Machine-learning estimates for possibly hypothetical materials (not calculations)

TiIr2B4 (Immm, orthorhombic), (112) facet by ML-RPBE -> OH adsorption energy using the revised PBE functional of Hammer, Hansen and Nørskov -0.67 eV
La3Ag3Bi4 (I-43d, cubic) by ML-r2SCAN -> ε∞ (r2SCAN) 24.9
Ga4GeS4 (I-4), S on Ga's site by ML-r2SCAN+rVV10 with HSE06 band edges (remark: further charges may be stable) -> (+/0) charge transition level above the VBM 0.57 eV
PbZnSiO4 (P61, hexagonal) by ML-r2SCAN -> electron effective mass m* 1.12 m_0